Estimated by a model fitted to DFT

At the ML-HSE level, a Hf–vacancy defect pair (Hf_{In}–V_{In}) in CuAu-I ordered InGaAs2 (compositionally ordered alloy) (remark: shallow levels aren't counted) shows an E(1−/2−) - E_VBM of 0.56 eV. According to surrogate HSE, a S–Ni defect pair (S_{O}–Ni_{i}) in monoclinic hafnium oxide (P21/c) (remark: shallow levels aren't counted) has an E(1+/0) - E_VBM of 3.19 eV.